Learned estimates of DFT results (not calculations):

When Mg6Al2VW [P2/m] is calculated with ML-DFT (r2SCAN) (remark: without LO-TO splitting), the ω_max(Γ) is 373 1/cm.
We ran ML-r2SCAN+U on Co3Mn3Nb2O16 [P1] and found that its hole effective mass is 9.1 m₀.
When In3Se4S [P2_1] (temperature: 300) is calculated with ML-DFT (r2SCAN), the isotope-pure κph at T = 300 K, averaged over directions (BTE, r2SCAN) is 1.11 W/(m K).
We ran ML-r2SCAN with HSE06 band edges on the IrTe2/β-Ga2O3(100) metal-semiconductor junction (remark: this method failed a lab check) and found that its Ec − EF at the interface is 1.26 eV.
When Sc2Ga3N5 [Pm] is calculated with ML-DFT (r2SCAN), the estimated band gap Eg is 1.92 eV.
When amorphous As57Mg43 oxynitride with 40% N is calculated with ML-DFT (r2SCAN) (remark: a learned potential made the glass), the estimated energy gap including band tails is 2.61 eV.
We ran ML-r2SCAN+rVV10 on the (010) surface of Cs2UNpS4 [P2/m] and found that its workfunction is 1.96 eV.
We ran ML-r2SCAN with HSE06 band edges on a N-for-O substitution in Sr2CuO2Br [R-3m] (under the most favorable growth conditions for the defect) (remark: further charges may be stable) and found that its ΔHf (EF = E_VBM + Eg/2) is 3.68 eV.
We ran ML-r2SCAN+rVV10 with HSE06 band edges on hexagonal AlN(10-10) on top of monoclinic Ga2O3(100) and found that its VBM of AlN relative to Ga2O3 is 1.51 eV.
When MnNi4In [F-43m] is calculated with ML-DFT (r2SCAN), the bulk modulus B is 163 GPa.
When Pd8Cu2O [R3m] is calculated with ML-DFT (r2SCAN), the estimated band gap Eg is 0.00 eV.
When YTi3Bi4 [Fmmm] is calculated with ML-OFR2, the estimated band gap Eg is 0.00 eV.